Compound & Space group & Theory & Result \\
\hline
monoclinic AgZnInS₃ & Cm & ML-r2SCAN and r2SCAN+rVV10 & ε_∞ 6.18 \\
trigonal YTlAl₂O₆ & P3̄c1 & ML-r2SCAN & electronic dielectric permittivity ε_el (r2SCAN meta-GGA) 4.31 \\
monoclinic Hf(H₂VO₄)₂·2H₂O & P2₁/c & ML-r2SCAN+U+rVV10 and HSE06 & ε_∞ 3.04 \\
trigonal SrTl₆Si₈P₆Se₂₇ & P321 & ML-HSE06, on the structure from r2SCAN+rVV10 & high-frequency dielectric constant (HSE06) 6.50 \\
triclinic Tl₂Ge₂Se₅ & P1 & ML-r2SCAN & electronic dielectric permittivity ε_el (r2SCAN meta-GGA) 7.36 \\
trigonal SrCd₂P₂ & P3̄m1 & ML-r2SCAN & ε_∞ 9.6 \\
Sc2Zn2Cu2PdRuO8 & C2/m & ML-HSE06, on the structure from r2SCAN+U & ε_∞ 5.71 \\
monoclinic BiIn₃S₆ & P2₁/m & ML-HSE06 & ε_∞ 8.1 \\